tetragonal Ca<sub>2</sub>RuAs<sub>2</sub> [P4/mbm] by ML-r2SCAN => optical dielectric constant (real part, 633 nm) 2.5
Cd3Fe3SnIrO2 [P63/mmc] by ML-r2SCAN => optical dielectric constant (real part, 633 nm) 2.4
orthorhombic CrRhAs<sub>2</sub> [Pmn2<sub>1</sub>] by ML-r2SCAN => optical dielectric constant (real part, 633 nm) 5.8
hexagonal Sb<sub>2</sub>Ni<sub>12</sub>Si<sub>7</sub> [P-6] by ML-r2SCAN => optical dielectric constant (real part, 633 nm) -1.5
orthorhombic TiFe<sub>4</sub>Ga<sub>3</sub> [Pmmm] by ML-r2SCAN => optical dielectric constant (real part, 633 nm) -0.8
tetragonal TaTeI [P-4m2] by ML-r²SCAN+rVV10 => optical dielectric constant (real part, 633 nm) 8.1
monoclinic AlZnGa<sub>5</sub>FeIr [Cm] by ML-r2SCAN => optical dielectric constant (real part, 633 nm) 6.3
Sr6RhLi5 [Cmmm] by ML-r2SCAN => optical dielectric constant (real part, 633 nm) -6.5
tetragonal HfSrSb [P-4c2] by ML-r2SCAN => optical dielectric constant (real part, 633 nm) 6.4
orthorhombic YbMn<sub>3</sub>Zn<sub>3</sub>Au<sub>16</sub> [Amm2] by ML-r2SCAN => optical dielectric constant (real part, 633 nm) -12.3
orthorhombic Y<sub>2</sub>Zn [Pnma] by ML-r2SCAN => optical dielectric constant (real part, 633 nm) -2.5
rhombohedral LaAu<sub>12</sub>Rh<sub>6</sub> [R-3m] by ML-r2SCAN => optical dielectric constant (real part, 633 nm) -6.7